These calculated values have been blurred a little, so none is exact.

The approximate HSE functional places the donor ionization energy (+/0) for the vacancy-Si pair (V(In)–Si(Ga)) in CuAu-type In0.5Ga0.5As (chemically ordered alloy) (remark: Si_Ga–v_In(+1) can rearrange into a lower defect; Si_Ga–v_In can rearrange into a lower defect; at or just beyond a band edge in HSE06) at about 0.49 eV.
The approximate HSE prediction for the acceptor level (0/-) below E_c of the C-C pair (C(N)–C(N)) in sinoite (Si2N2O) is about 4.33 eV.
For the vacancy-Ta pair (V(O)–Ta(Hf)) in ordered Hf0.5Zr0.5O2 (No. 7, chemically ordered alloy), the approximate HSE double acceptor level (-/2-) below E_c is about 0.87 eV.
Question: For the vacancy-O pair (V(Si)–O(C)) in 4H-SiC (No. 186), what is the donor ionization energy (+/0) in approximate HSE? Answer: about 2.0 eV.
For the N-F pair (N(O)–F(O)) in α-Al2O3 (No. 167), the triple donor level (3+/2+) below E_c at the approximate HSE level of theory is 7.66 eV.
If approximate HSE is used for the Na-Mg pair (Na(Sr)–Mg(Ti)) in antiferrodistortive SrTiO3 (remark: sensitive to the host's soft mode; the perfect host can distort, which the reference lacks; the host may rearrange around Mg_Ti–Na_Sr(0); the host may rearrange around Mg_Ti–Na_Sr(-1)), the resulting acceptor level (0/-) below E_c is about 2.93 eV.
The predicted double donor level (2+/+) below E_c for the O-Si pair (O(i)–Si(La)) in A-type La2O3, using approximate HSE, is 3.99 eV.
For the vacancy-P pair (V(Zr)–P(Si)) in zircon (ZrSiO4) (remark: P_Si–v_Zr can rearrange into a lower defect), the approximate HSE transition level (-/3-) below E_c is 4.5 eV.
The value we adopt for the approximate HSE transition level (2+/0) below E_c of the H-P pair (H(i)–P(Si)) in diamond cubic Si is 1.1 eV.
If approximate HSE is used for F on O's site next to Hf on La's site in hexagonal La2O3 (P-3m1), the resulting double donor level (2+/+) below E_c is 0.75 eV.
Within the approximate HSE approximation, the double donor level (2+/+) below E_c for Ge on Si's site next to Te on Si's site in diamond cubic Si (Fd-3m) takes the value 0.50 eV.
In approximate HSE, the donor ionization energy (+/0) associated with the vacancy-Ga pair (V(O)–Ga(Ti)) in rutile (TiO2) (remark: sensitive to the host's soft mode) is 0.48 eV.
For the divacancy (V(Si)–V(Si)) in diamond cubic Si, the acceptor level (0/-) below E_c expected from approximate HSE is about 0.37 eV.
The approximate HSE prediction for the double donor level (2+/+) below E_c of the Te-Au pair (Te(Si)–Au(Si)) in diamond cubic Si (No. 227) (remark: at or just beyond a band edge in HSE06) is 0.90 eV.
If approximate HSE is used for the Sn-N pair (Sn(Ge)–N(Ge)) in α-Ge, the resulting acceptor level (0/-) below E_c is 0.49 eV.
As for the N-La pair (N(O)–La(Zr)) in monoclinic ZrO2 (remark: the host may rearrange around La_Zr–N_O(+5); La_Zr–N_O(+5) may not be converged; the host may rearrange around La_Zr–N_O(+4)), the transition level (5+/4+) below E_c with approximate HSE comes out at about 4.5 eV.
For the donor ionization energy (+/0) for the La-Ga pair (La(Al)–Ga(Al)) in corundum (Al2O3), the approximate HSE value is about 7.25 eV.
The approximate HSE result for the triple acceptor level (2-/3-) below E_c of the vacancy-Ag pair (V(Zn)–Ag(Zn)) in zincblende ZnS (remark: Ag_Zn–v_Zn can rearrange into a lower defect) is 1.6 eV.
